Surrogate-model predictions

crystal, symmetry, system, functional, remark, result
zincblende SiC, -, Zn_Si–Vac_Si complex, ML-estimated HSE06 hybrid DFT, shallow levels aren't counted, (2-/-) charge transition level above the VBM 1.41 eV
wurtzite GaN, P63mc, Li on Ga's site next to a vacancy of Ga, surrogate HSE06 hybrid DFT, -, "pairing energy (Li_Ga (q = -2) + Vac_Ga (q = 0) → (Li_Ga–Vac_Ga) (q = -2), positive if bound) 0.45 eV"